ML-r²SCAN gives Sr3ZnGeIrPt [P213] a ρ(300 K) of 52 uOhm cm. ML-HSE06 + SOC gives an AlxGa1−xP (x = 0.1875)/In0.4375Al0.5Ga0.0625P heterostructure (substrate: In0.0625Ga0.9375P(001)) (remark: this method failed a lab check) a valence-band edge of Al0.1875Ga0.8125P above that of In0.4375Al0.5Ga0.0625P of 0.04 eV. ML-r2SCAN+rVV10 with HSE06 band edges predicts that a MoS2(0001) (P6_3/mmc)/CdSiAs2(110) (I-42d) junction has a valence-band edge of MoS2 above that of CdSiAs2 of -0.32 eV. ML-PBEsol+U predicts that tetragonal Ba1 O6 Rh1 Sr3 [P4/n] has an ε(0) of 19.4. ML-r²SCAN predicts that cubic Al1 C1 Li1(1 1 0) surface [F-43m] has an IP of 3.66 eV. ML-HSE gives monoclinic Ba6 Br3 P1 S2 [C2/m] a predicted energy gap of 0.00 eV. ML-r2SCAN+rVV10 gives the (0001) surface of HgH2 [P-3m1] a surface energy γ of 0.16 J m-2. ML-r2SCAN+rVV10 with HSE06 band edges gives a BaHBr(001) (P4/nmm)/WSe2(0001) (P6_3/mmc) junction a valence-band edge of BaHBr above that of WSe2 of -1.26 eV. ML-r²SCAN predicts that Th2Ga4Co4GeMo3 [C2/c] has a ρ(300 K) of 109 uOhm cm. ML-r2SCAN+U+rVV10 predicts that rhombohedral Al1 F4 H12 N3 O6 P2 [R3m] has a predicted energy gap of 6.03 eV. ML-HSE predicts that triclinic B1 O3 S3 Y3 [P-1] has a predicted energy gap of 2.59 eV. ML-r²SCAN predicts that amorphous SiYAlON (22.6 at.% Si, 11.5 at.% Y, 4.2 at.% Al, 47.5 at.% O and 14.2 at.% N) (remark: a learned potential made the glass) has an εs of 9.8.